Estimated by a model fitted to DFT

Crystal; Case; Method; Binding energy with the Fermi level at the host's own trapped hole's level [eV]
monoclinic ZrO2; F_i interstitial beside a Be atom at an interstitial site; estimated HSE06; -0.05